Estimated by a model fitted to DFT

Compound & Theory & Remark & Ideal work of separation [J m-2] \\
\hline
Cmcm TaB(010) on a P-6m2 GaSe(0001) substrate & ML-predicted r2SCAN+rVV10 & this method failed a lab check: work of separation & 1.73 \\
P4_132 Mo3Al2C(100) on an Im-3m Li(100) substrate & ML-predicted r2SCAN+rVV10 & - & 2.5 \\
Li-terminated γ-LiAlO2-type LiAlO2(101) covered by Y(0001) & ML-predicted r2SCAN+rVV10 & this method failed a lab check: a work of adhesion's change between two substrates & 1 \\
Fm-3m TiN(100) on a R-3m PtCoO2(0001) substrate & ML-predicted r2SCAN+rVV10 & - & 3.91 \\